# Values estimated by a neural network for materials that may not exist

ML-r2SCAN+rVV10 run on Sn2SSe (No. 160) finished: mean lattice thermal conductivity with one isotope of each element at 300 K by the Boltzmann equation in r2SCAN = 1.58 W/(m K)